Machine-learning estimates for materials that may not exist:

ML-r2SCAN run on intermetallic V₂In₁₈Ni₁₀W₃ (Pmmm) finished: energy of cohesion = 3.78 eV/atom
ML-r²SCAN+rVV10 run on ErYO₂(SeO₄) (Pnma) finished: energy of cohesion = 5.86 eV/atom